Surrogate-model predictions

{"compound": "zinc-blende GaAs", "system": "Ti_Ga-As_Ga", "method": "surrogate HSE06", "pair binding energy for Fermi level in the middle of the gap (isolated defects minus complex) [eV]": 0.21}
{"compound": "diamond cubic Si", "space_group": "Fd-3m", "system": "Cr_i-S_Si", "method": "ML-HSE06", "pair binding energy for S_Si^+1 + Cr_i^+1 → (S_Si-Cr_i)^+2 (isolated defects minus complex) [eV]": 0.43}
{"compound": "4H-SiC", "system": "B_Si-Al_C", "method": "ML-HSE06", "pair binding energy for Fermi level at the conduction band minimum (isolated defects minus complex) [eV]": 0.12}
{"compound": "2H-MoS2", "space_group": "P63/mmc", "system": "W on Mo's site next to interstitial Li", "method": "ML-HSE06", "pair binding energy for neutral pair from neutral constituents (isolated defects minus complex) [eV]": -0.13}
{"compound": "ferroelectric orthorhombic HfO2", "system": "Ni_i-Si_Hf", "method": "ML-estimated HSE06", "pair binding energy for Si_Hf^+1 + Ni_i^+3 → (Si_Hf-Ni_i)^+4 (isolated defects minus complex) [eV]": 1.56}
{"compound": "beta-Ga2O3", "space_group": "C2/m", "system": "Br on O's site next to In on Ga's site", "method": "ML-HSE06", "pair binding energy for Fermi level in the middle of the gap (isolated defects minus complex) [eV]": -0.14}
{"compound": "zinc-blende CdTe", "space_group": "F-43m", "system": "Cr_i-Ca_Cd", "method": "ML-predicted HSE06", "pair binding energy for Ca_Cd^0 + Cr_i^0 → (Ca_Cd-Cr_i)^0 (isolated defects minus complex) [eV]": 0.14}
{"compound": "HfZrO4", "space_group": "Pc", "system": "F on O's site next to Zn on Hf's site, an ordered alloy", "method": "ML-predicted HSE06", "pair binding energy for F_O^+1 + Zn_Hf^-1 → (F_O-Zn_Hf)^0 (isolated defects minus complex) [eV]": 0.59}
{"compound": "rhombohedral LaAlO3", "space_group": "R-3c", "system": "Co_i-Si_La", "method": "estimated HSE06", "pair binding energy for Fermi level at the conduction band minimum (isolated defects minus complex) [eV]": 1.61}
{"compound": "rutile SnO2", "space_group": "P42/mnm", "system": "Ga on Sn's site next to Ti on Sn's site", "method": "ML-HSE06", "pair binding energy for Ga_Sn^-1 + Ti_Sn^0 → (Ga_Sn-Ti_Sn)^-1 (isolated defects minus complex) [eV]": 0.08}
{"compound": "C", "space_group": "Fd-3m", "system": "Cu on C's site next to P on C's site", "method": "ML-estimated HSE06", "pair binding energy for Cu_C^0 + P_C^+1 → (Cu_C-P_C)^+1 (isolated defects minus complex) [eV]": 0.73}
{"compound": "2H-WSe2", "space_group": "P63/mmc", "system": "O_Se-B_W", "method": "ML-estimated HSE06", "pair binding energy for neutral pair from neutral constituents (isolated defects minus complex) [eV]": 0.07}
{"compound": "MgO", "space_group": "Fm-3m", "system": "Na_Mg-C_O", "method": "surrogate HSE06", "pair binding energy for C_O^+6 + Na_Mg^-1 → (C_O-Na_Mg)^+5 (isolated defects minus complex) [eV]": 3.12}
{"compound": "diamond-cubic Ge", "space_group": "Fd-3m", "system": "V_Ge-Au_Ge", "method": "ML-HSE06", "pair binding energy for Au_Ge^-1 + V_Ge^-2 → (Au_Ge-V_Ge)^-3 (isolated defects minus complex) [eV]": 1.37}
{"compound": "h-BN", "space_group": "P63/mmc", "system": "Hf_B-Ga_N", "method": "estimated HSE06", "pair binding energy for Ga_N^-1 + Hf_B^+1 → (Ga_N-Hf_B)^0 (isolated defects minus complex) [eV]": 2.74}
{"compound": "wurtzite GaN", "space_group": "P63mc", "system": "Mg on Ga's site next to interstitial Fe", "method": "ML-predicted HSE06", "pair binding energy for Mg_Ga^-1 + Fe_i^+1 → (Mg_Ga-Fe_i)^0 (isolated defects minus complex) [eV]": 0.84}
{"compound": "hexagonal La2O3", "system": "Be_i-S_O", "method": "surrogate HSE06", "pair binding energy for S_O^0 + Be_i^0 → (S_O-Be_i)^0 (isolated defects minus complex) [eV]": 0.35}
{"compound": "bixbyite In2O3", "space_group": "Ia-3", "system": "C_i-Na_In", "method": "ML-estimated HSE06", "pair binding energy for neutral pair from neutral constituents (isolated defects minus complex) [eV]": 5.82}
{"compound": "wurtzite AlN", "space_group": "P63mc", "system": "Nb_Al-C_N", "method": "ML-HSE06", "pair binding energy for C_N^-1 + Nb_Al^0 → (C_N-Nb_Al)^-1 (isolated defects minus complex) [eV]": 0.29}
{"compound": "rutile TiO2", "system": "W_Ti-As_Ti", "method": "surrogate HSE06", "pair binding energy for As_Ti^-1 + W_Ti^-1 → (As_Ti-W_Ti)^-2 (isolated defects minus complex) [eV]": 0.05}
{"compound": "cubic GaP", "system": "Sb_Ga-C_P", "method": "ML-predicted HSE06", "pair binding energy for Fermi level in the middle of the gap (isolated defects minus complex) [eV]": 1.07}
{"compound": "InGaZnO4", "space_group": "P2/m", "system": "F_i-P_In, an ordered alloy", "method": "ML-estimated HSE06", "pair binding energy for neutral pair from neutral constituents (isolated defects minus complex) [eV]": 2.8}
{"compound": "tetragonal SrTiO3", "system": "In_Sr-Fe_Ti", "method": "ML-HSE06", "pair binding energy for Fe_Ti^-1 + In_Sr^+1 → (Fe_Ti-In_Sr)^0 (isolated defects minus complex) [eV]": 0.02}
{"compound": "ZB InP", "system": "C_i-Se_P", "method": "ML-estimated HSE06", "pair binding energy for Fermi level at the valence band maximum (isolated defects minus complex) [eV]": -0.73}